{"compound": "Hf2Al2Tl3Sn3F29", "space_group": "P21/m", "system": "F vacancy", "method": "ML-HSE06", "remark": "further charges may be stable", "ε(−/0) − E_v [eV]": 4.2}
{"compound": "K3NbSe4", "space_group": "Pnma", "system": "W on Nb's site", "method": "ML-HSE06", "remark": "further charges may be stable", "ε(−/0) − E_v [eV]": 2.5}
{"compound": "Ag2In2Se3S", "space_group": "C2", "system": "Ag vacancy", "method": "ML-DD-RSH-CAM", "remark": "further charges may be stable", "ε(−/0) − E_v [eV]": 0.0}
{"compound": "Mg3Al2Si3O12", "space_group": "Ia-3d", "system": "Ti on Al's site", "method": "ML-r2SCAN with HSE06 band edges", "remark": "further charges may be stable", "ε(−/0) − E_v [eV]": 6.4}
{"compound": "TaLiO2", "space_group": "No. 194", "system": "F on the O site", "method": "ML-r2SCAN with HSE06 band edges", "remark": "further charges may be stable", "ε(−/0) − E_v [eV]": 1.7}
{"compound": "ordered In0.75Al0.25As", "space_group": "No. 215", "system": "Mg on the In site", "method": "ML-HSE06", "remark": "further charges may be stable", "ε(−/0) − E_v [eV]": 0.0}
{"compound": "SnIn2O5", "space_group": "No. 63", "system": "N on the O site", "method": "ML-r2SCAN with HSE06 band edges", "remark": "further charges may be stable", "ε(−/0) − E_v [eV]": 1.6}
{"compound": "HgCu2SiS4", "space_group": "No. 31", "system": "Al on the Si site", "method": "ML-r2SCAN with HSE06 band edges", "remark": "further charges may be stable", "ε(−/0) − E_v [eV]": 0.1}
{"compound": "Ca2BN2F", "space_group": "No. 62", "system": "N-on-F antisite defect", "method": "ML-HSE06", "remark": "further charges may be stable", "ε(−/0) − E_v [eV]": 2.2}
{"compound": "strontium sulfate", "space_group": "No. 88", "system": "C on the O site", "method": "ML-r2SCAN with HSE06 band edges", "remark": "further charges may be stable", "ε(−/0) − E_v [eV]": 4.7}
{"compound": "magnesia", "space_group": "No. 225", "system": "vanadium on the Mg site", "method": "ML-r2SCAN with HSE06 band edges", "remark": "further charges may be stable", "ε(−/0) − E_v [eV]": 6.2}
{"compound": "MgZnSe2", "space_group": "I-42d", "system": "Rh on Mg's site", "method": "ML-HSE06", "remark": "further charges may be stable", "ε(−/0) − E_v [eV]": 2.2}
{"compound": "ordered Cd0.75Zn0.25S", "space_group": "No. 215", "system": "Mg on the Cd site", "method": "ML-r2SCAN with HSE06 band edges", "remark": "further charges may be stable", "ε(−/0) − E_v [eV]": 3.0}
{"compound": "spinel In5AgS8", "system": "Sn on the In site", "method": "ML-HSE06", "remark": "further charges may be stable", "ε(−/0) − E_v [eV]": 1.2}
{"compound": "zirconium dioxide", "space_group": "No. 14", "system": "Zn on the Zr site", "method": "ML-HSE06", "remark": "further charges may be stable", "ε(−/0) − E_v [eV]": 0.9}
{"compound": "VNaP2S6", "space_group": "No. 216", "system": "S-on-vanadium antisite defect", "method": "ML-HSE06", "remark": "further charges may be stable", "ε(−/0) − E_v [eV]": 1.1}
{"compound": "ordered ZnTe0.5Se0.5", "space_group": "No. 122", "system": "N on the Te site", "method": "ML-r2SCAN+rVV10 with HSE06 band edges", "remark": "further charges may be stable", "ε(−/0) − E_v [eV]": 0.0}
{"compound": "Mg2GeO4", "space_group": "Pnma", "system": "Al on Ge's site", "method": "ML-r2SCAN with HSE06 band edges", "remark": "further charges may be stable", "ε(−/0) − E_v [eV]": 2.0}
{"compound": "AlZn2NiSe4", "space_group": "No. 121", "system": "Zn-on-Al antisite defect", "method": "ML-r2SCAN with HSE06 band edges", "remark": "further charges may be stable", "ε(−/0) − E_v [eV]": 0.4}
{"compound": "Ga4Cu2Te7", "space_group": "No. 5", "system": "Te-on-Ga antisite defect", "method": "ML-r2SCAN with HSE06 band edges", "remark": "further charges may be stable", "ε(−/0) − E_v [eV]": 0.6}
{"compound": "Sn2InBi3Se8", "space_group": "No. 12", "system": "Si on the Se site", "method": "ML-r2SCAN+rVV10 with HSE06 band edges", "remark": "further charges may be stable", "ε(−/0) − E_v [eV]": 0.3}
{"compound": "alphaII-vanadium oxyphosphate", "system": "Ti on the vanadium site", "method": "ML-r2SCAN+rVV10 with HSE06 band edges", "remark": "further charges may be stable", "ε(−/0) − E_v [eV]": 0.9}
{"compound": "CaZn2As2", "space_group": "Pnma", "system": "K on Ca's site", "method": "ML-DD-RSH-CAM", "remark": "further charges may be stable", "ε(−/0) − E_v [eV]": 0.0}
{"compound": "gallium(III) oxide", "space_group": "No. 12", "system": "Ni on the Ga site", "method": "ML-r2SCAN with HSE06 band edges", "remark": "further charges may be stable", "ε(−/0) − E_v [eV]": 2.2}
{"compound": "TaLi7O6", "space_group": "No. 146", "system": "Ti on the Ta site", "method": "ML-r2SCAN with HSE06 band edges", "remark": "further charges may be stable", "ε(−/0) − E_v [eV]": 1.5}
{"compound": "Al2InSb3", "space_group": "No. 9", "system": "Te on the In site", "method": "ML-HSE06", "remark": "further charges may be stable", "ε(−/0) − E_v [eV]": 1.0}
{"compound": "Cu2Al2Nb4Na2S11", "space_group": "No. 36", "system": "Na vacancy defect", "method": "ML-r2SCAN+rVV10 with HSE06 band edges", "remark": "further charges may be stable", "ε(−/0) − E_v [eV]": 0.1}
{"compound": "KC", "space_group": "No. 19", "system": "K vacancy defect", "method": "ML-r2SCAN with HSE06 band edges", "remark": "further charges may be stable", "ε(−/0) − E_v [eV]": 1.5}
{"compound": "KCs2BP2", "space_group": "No. 12", "system": "Be on the B site", "method": "ML-r2SCAN+rVV10 with HSE06 band edges", "remark": "further charges may be stable", "ε(−/0) − E_v [eV]": 0.9}
{"compound": "ScAgTe2", "space_group": "No. 122", "system": "Te vacancy defect", "method": "ML-HSE06", "remark": "further charges may be stable", "ε(−/0) − E_v [eV]": 1.6}
{"compound": "ordered In0.5Al0.5N", "space_group": "No. 122", "system": "Cr on the Al site", "method": "ML-HSE06", "remark": "further charges may be stable", "ε(−/0) − E_v [eV]": 2.7}
{"compound": "NbLi4RbO5", "space_group": "No. 119", "system": "native O interstitial", "method": "ML-r2SCAN with HSE06 band edges", "remark": "further charges may be stable", "ε(−/0) − E_v [eV]": 2.7}